# Properties predicted by machine learning for known or invented materials (not simulated directly)

## GaAs0.0625P0.9375/GaAs0.125P0.875 on Al0.0625Ga0.9375P(001)
ML-HSE06 + spin-orbit coupling results
remark: this method failed a lab check
band offset CBM(GaAs0.125P0.875) − CBM(GaAs0.0625P0.9375): 0.00 eV

## interface of In0.0625Al0.75Ga0.1875Sb with Al0.125Ga0.875As0.5625Sb0.4375 on a (001) InP substrate
ML-HSE06 + spin-orbit coupling results
remark: this method failed a lab check
band offset CBM(Al0.125Ga0.875As0.5625Sb0.4375) − CBM(In0.0625Al0.75Ga0.1875Sb): -0.31 eV